A machine-learned model estimated all of the following values to approximate the stated functional; they are not calculations or measurements. Some random noise has been added.

In the case of a Mn_Si-Pd_Zr pair in zircon (ZrSiO4), the pair binding energy (neutral defects, > 0 is attractive) from ML-estimated DFT-HSE06 is 1.5 eV.
Going by ML-estimated DFT-HSE06, the binding energy of the complex (neutral defects, isolated defects minus complex) for a Bi atom occupying a Ga lattice site complexed with B in an interstitial position (Bi_Ga–Bᵢ) in 3C-gallium phosphide should be 1.8 eV.
Within ML-estimated DFT-HSE06, the binding energy (positive if they attract) (between neutral defects) for aluminum in an interstitial position neighboring oxygen on the sulfur site (Al_{i}–O_{S}) in zinc-blende ZnS (F-43m, #216) comes to 2.5 eV.
The entry for S_i-Se_O in m-HfO2 records the ML-estimated DFT-HSE06 binding energy (positive if they attract) (between neutral defects) as 0.4 eV.
For the binding energy (drop in energy from two distant neutral defects to one neutral pair) of the nearest-neighbour configuration of C substituting for Mo and the Ga_Mo substitutional defect in 1L MoSe<sub>2</sub>, ML-estimated DFT-HSE06 yields about 1.2 eV.
Within the ML-estimated DFT-HSE06 approximation, the binding energy (positive if they attract) (between neutral defects) for a gold-on-aluminum substitution neighboring an interstitial fluorine atom in alpha-Al2O3 (R-3c) takes the value about 1.4 eV.
As for a Ba–Mg defect pair (Ba(Al)–Mg(Al)) in theta-Al2O3, the binding energy (positive if they attract) (between neutral defects) with ML-estimated DFT-HSE06 comes out at 0.6 eV.
With the ML-estimated DFT-HSE06 functional, the binding energy (neutral pair from neutral constituents, positive if bound) for the Ga_B–La_B center in h-boron nitride works out to 1.3 eV.
For the S–Mo complex (S_Se–Mo_i) in zinc-blende ZnSe (F-43m), ML-estimated DFT-HSE06 gives the Eb for neutral pair from neutral constituents (positive if bound) as about 0.5 eV.
The value we adopt for the ML-estimated DFT-HSE06 binding energy (energy cost of separating the pair) for neutral defects of the Cl–F complex ($\mathrm{Cl_{i}}$–$\mathrm{F_{i}}$) in zinc-blende GaSb (F-43m) is 1.0 eV.
This section concerns the complex formed by an interstitial Pt atom and O-site Cl in antiferrodistortive strontium titanate, whose binding energy (positive if they attract) (between neutral defects) in ML-estimated DFT-HSE06 is about -0.23 eV.
The ML-estimated DFT-HSE06 binding energy for neutral pair from neutral constituents (positive if bound) for N on O's site next to interstitial Pd in HfZrO4 (Pc, an ordered alloy) is 3.89 eV.
Entry for a chlorine–chromium defect pair (Cl_i–Cr_i) in h-BN (P63/mmc, #194): ML-estimated DFT-HSE06 binding energy (positive if they attract) (between neutral defects) = about 3.4 eV.
Question: For a defect pair of interstitial Mn and a Te substitutional on O in tetragonal GeO₂, what is the binding energy E_b (positive if bound) for neutral pair from neutral constituents in ML-estimated DFT-HSE06? Answer: -0.42 eV.
For Co on Ge's site next to P on O's site in rutile GeO2 (P42/mnm), we find the ML-estimated DFT-HSE06 binding energy Eb (energy cost of separating the pair) for neutral defects to be 1.98 eV.
Method: ML-estimated DFT-HSE06; property: binding energy for neutral defects (energy released on pairing); structure: Ta at an interstitial site paired with a W dopant on a Ce site in fluorite CeO2; value: 0.47 eV.
The ML-estimated DFT-HSE06 data give the binding energy (neutral defects, energy cost of separating the pair) for the Ag_i–C_i complex in tetragonal SnO as 0.0 eV.
For a P–Br defect pair (P_O–Br_O) in Ga1 In1 O4 Zn1 (P2/m, an ordered alloy), the pairing energy for neutral pair from neutral constituents (energy released on pairing) expected from ML-estimated DFT-HSE06 is about 0.8 eV.
